| Formula | Functional | Remark | Gravimetric density [g cm⁻³] |
|---|---|---|---|
| amorphous Ti52Nb24Bi20Si4 oxide | ML-r2SCAN+rVV10 | a learned potential made the glass | 5.18 |
| melt-quenched amorphous Zr0.44Ta0.28Nb0.2Ge0.08O2.24 | ML-r2SCAN+rVV10 | a learned potential made the glass | 5.87 |
| amorphous Sb18Se57Te25 | ML-r2SCAN+rVV10 | a learned potential made the glass | 5.17 |
| melt-quenched amorphous Zn0.49Al0.37Mg0.14O1.19 | ML-r2SCAN+rVV10 | a learned potential made the glass | 4.14 |
| melt-quenched amorphous In0.46Sn0.31Ge0.23O1.77 | ML-r2SCAN+rVV10 | a learned potential made the glass | 6.26 |
| amorphous Ge70Mg30 oxynitride with 77% N | ML-r2SCAN+rVV10 | a learned potential made the glass | 4.39 |
| amorphous Zn68Se32 oxide | ML-r2SCAN+rVV10 | a learned potential made the glass | 5.07 |
| a-Al71Si29 | ML-DFT-r2SCAN | a learned potential made the glass | 3.44 |